Al5Mn4 [C2] was studied in ML-r²SCAN, where its plasma frequency equals 2.04 eV.
Within ML-HSE06+SOC, Ge/In0.1875Al0.5625Ga0.25As on In0.625Ga0.375P(001) (remark: this method failed a lab check) is found to have an electron barrier from the first layer into the second of 0.37 eV.
the a-Mg0.6Hf0.4O0.85N0.37–single-layer MoTe2 interface was studied in ML-r2SCAN with hybrid band edges (remark: a learned potential made the glass; this method failed a lab check), where its electron barrier equals 2.17 eV.
Within ML-r²SCAN, ZnBe2S3 [Fdd2] is found to have an electronic permittivity by r2SCAN of 5.16.
Within ML-r2SCAN with HSE06 band edges, the RhSn/Si(100) contact (remark: this method failed a lab check) is found to have an electron barrier of 0.63 eV.
a (102)-oriented Si2B surface [I41/amd] was studied in ML-r²SCAN, where its surface energy equals 1.49 J/m2.
Within ML-r2SCAN+rVV10 with HSE06 band edges, P-3m1 ZrS2(0001) on F-43m ScNiSb(110) is found to have a valence offset (film less substrate) of -1.25 eV.
Within ML-r2SCAN+rVV10, In5B5As2P2N6 [Cc] is found to have a shear modulus of 52 GPa.
S2C5 [P213] was studied in ML-GGA-PBEsol, where its predicted band gap equals 2.51 eV.
SbRh7SO7 [P4/mmm] was studied in ML-r²SCAN, where its shear modulus equals 71 GPa.
Within ML-HSE, a (110)-oriented PdSiS3 surface [Cmmm] (from the bulk band edges) is found to have an ionization energy of 6.47 eV.
Within ML-r²SCAN, Cr3Sn2Se8 [C2/m] is found to have a shear modulus of 24.5 GPa.
glassy SiO2–B2O3–Al2O3 (83 mol% SiO2, 12.9 mol% B2O3, 4.1 mol% Al2O3) was studied in ML-r2SCAN+rVV10 (remark: a learned potential made the glass), where its density equals 2.15 g/cm³.
Within an ML model of a learned potential, glassy SiO2–Ta2O5–SrO (72.5 mol% SiO2, 9.9 mol% Ta2O5, 17.6 mol% SrO) is found to have a density of 3.59 g/cm³.
Within ML-r2SCAN+rVV10, Y3MoAu2Xe2F25 [I-4] is found to have a mean electron mass of 14.9 m_e.
Within ML-RPBE, a (001)-oriented Sc12Zn3Fe2Cu7Ni24 surface [I4/mmm] is found to have an adsorption energy of CO by RPBE of -1.71 eV.
Within ML-r²SCAN, a (001)-oriented Ca2Tl3GeBr9 surface [Cmcm] (from the bulk band edges) is found to have an ionization energy of 6.30 eV.
Within ML-HSE06+SOC, the junction between CdS0.375Se0.5625Te0.0625 and HgxZn1−xTe (x = 0.25) on a (110) Zn0.3125Mg0.6875Te substrate (remark: this method failed a lab check) is found to have an electron barrier from the first layer into the second of 0.74 eV.
A platinum-for-oxygen substitution (Pt(O)) in Ge(SeO3)2 [P21/c] was studied in ML-HSE (remark: further charges may be stable), where its transition level above valence band (0/-1) equals 3.95 eV.
Within ML-HSE, Mg2LaReO4(PO4)2 [I41/amd] is found to have a predicted band gap of 4.19 eV.
Within an ML model of a dielectric-dependent hybrid+SOC, the junction between β-Al1.5In0.25Ga0.25O3 and β-AlGaO3 on a (010) β-Al0.5In0.5GaO3 substrate (remark: this method failed a lab check) is found to have a hole barrier from the first layer into the second of -0.21 eV.
Cs8La2Ce4Ti2O19 [P-1] was studied in ML-r²SCAN (remark: without LO-TO splitting), where its top optical phonon equals 714 cm-1.
Within ML-r²SCAN, Ca2Cr2Ag2Te3Se3 [I-4] is found to have a predicted band gap of 0.08 eV.
glassy HfO2–WO3–In2O3 (61.8 mol% HfO2, 25.8 mol% WO3, 12.4 mol% In2O3) was studied in ML-r2SCAN+rVV10 (remark: a learned potential made the glass), where its density equals 7.94 g/cm³.
Within ML-r²SCAN, SrCuW2O8 [P-1] is found to have a static permittivity of 13.7.
AlBi3Pd10PtRh [I-4m2] was studied in ML-r²SCAN, where its predicted band gap equals 0.00 eV.
a (011)-oriented Y5Ga3 surface [C2/m] was studied in ML-r²SCAN, where its surface energy equals 1.14 J/m2.
A neutral calcium vacancy (V(Ca)) in K2CaYbP2 [P-4m2] (μ_Ca at the Ca-rich limit) was studied in ML-r2SCAN+rVV10, where its defect formation energy equals 1.95 eV.
a crystalline W3Ru electrode on a-Al2O3, interfacial oxygen 2 nm⁻² was studied in ML-r²SCAN (remark: a learned potential made the glass; this method failed a lab check), where its effective work function equals 4.53 eV.
Within ML-r2SCAN+rVV10 with HSE06 band edges, Mo(110) (Im-3m) on SrMnO3(110) (Pm-3m) (remark: this method failed a lab check) is found to have an electron barrier of 0.02 eV.
Within ML-r2SCAN with HSE06 band edges, the Ba/GaN(0001) contact (remark: this method failed a lab check) is found to have an electron barrier of 0.23 eV.
Within ML-r²SCAN, a Ta3Sr electrode on a-ZrO2, interfacial oxygen 7 nm⁻² (remark: a learned potential made the glass) is found to have a unrelaxed work of separation of 2.79 J/m².